Neural-network predictions for known or invented materials

According to ML-HSE06, DyLi3S3 (space group P21/c) (remark: 4f levels left out) has an estimated VBM–CBM gap of 3.62 eV. According to ML-HSE06, Mg3Cd2Hg3As2O13 (space group Amm2) has an estimated VBM–CBM gap of 2.48 eV.